| crystal | symmetry | case | functional | result |
|---|---|---|---|---|
| RbMnMoO4F | C2/c | - | ML-DFT-r2SCAN | E(lowest non-FM order) − E(FM) -27 meV per magnetic atom |
| Li2LaScTe4 | P2/m, monoclinic | - | ML-r2SCAN+rVV10 | energy distance from the lowest conduction band to the next 0.2 eV |
| Zr2Ag8GeO11 | Pbam, orthorhombic | - | ML-DFT-r2SCAN | D(E_F) 0.18 per eV per atom |
| Sc4SbN5 | I4/mmm | - | ML-DFT-r2SCAN | ε″ (interband, 0.75 eV) 7 |
| YbFe2Sb2 | P-3m1, trigonal | - | ML-r2SCAN+rVV10 | Fermi velocity v_F (rms) 1.7 ×10⁵ m/s |
| Sr2TiRhO6 | Fm-3m, cubic | - | ML-DFT-r2SCAN | volume-normalised absorption cross-section of a small spherical particle in water over 400–700 nm 4.6 μm²/μm³ |
| Ca2Ti3Pb3S3O23 | P-1, triclinic | - | ML-DFT-r2SCAN | density 4.9 g/cm^3 |
| Sc3O3S | R-3, rhombohedral | - | ML-DFT-r2SCAN | predicted smallest direct gap 0.9 eV |
| Sn2Ge4O6F9 | Cc, monoclinic | - | ML-r2SCAN+U | bulk modulus −V(∂P/∂V) 35 GPa |
| magnesium tungstate | P2/c, monoclinic | T = 300 K | ML-DFT-r2SCAN | phonon thermal conductivity κ_ph in grains of size 100 nm 5 W m-1 K-1 |
| SrAg4 | I4/mmm, tetragonal | - | ML-DFT-r2SCAN | vibrational free energy F_vib at T = 200 K -27 meV/atom |
| BaY2CoO5 | Imm2, orthorhombic | - | ML-DFT-r2SCAN | highest lattice vibrational frequency 711 cm⁻¹ |